Surrogate-model predictions

bulk 2H-MoS2, Ti replacing a Mo atom paired with a Na interstitial; estimated HSE06 (remark: shallow levels aren't counted); transition level above valence band (0/-1): 0.23 eV
hexagonal La2O3, one Zr atom in place of a host La atom immediately neighbouring P on the O sublattice; estimated HSE06 (remark: shallow levels aren't counted); transition level for +6/+4 relative to the VBM: 2.07 eV